Predictions of a model fitted to DFT for known or invented materials (not calculations)

Ta₂In in I4/mcm
functional: ML-DFT-r2SCAN
resistivity ρ at 300 K: 53 μΩ·cm

CoHfGe in P4/nmm
functional: ML-DFT-PBEsol
resistivity ρ at 300 K: 45.4 μΩ·cm

NiPdP in P6̄m2
functional: ML-DFT-r2SCAN
resistivity ρ at 300 K: 27.7 μΩ·cm

CdGa₆GeAs₈ in F4̄3m
functional: ML-DFT-r2SCAN
resistivity ρ at 300 K: 43.0 μΩ·cm